Estimates, from a fitted model

# ML-estimated formation enthalpy [eV/at.]; ML-estimated thermal conductivity k [W/mK]
Cd₀.₁Ba₀.₉O -2.72, 0.99
Nb₂Al₇ -0.39, 16.4
Ca₂Mg₄Si₃ -0.42, 4.30
NbAl₀.₉₆Cu₁.₀₄ -0.32, 17.5
Li2HfTl4O9 -1.62, 2.13
K₅Co₃F₁₄ -2.64, 1.95
Li3Y3Sb4 -1.02, 2.01
LiCuBr -0.94, 2.14
LiCuS -0.90, 2.14
Ba₂YCu₃S₇ -1.36, 0.84
MgGeS₃ -0.97, 2.36
Ga4C3 0.16, 10.3
La₃Cu₂Ag₃Rh₄O₁₄ -1.65, 2.01
SrEu3HfCl3O6 -3.30, 2.70
GdF4 -3.73, 3.77
In₁₃Ir -0.09, 23.9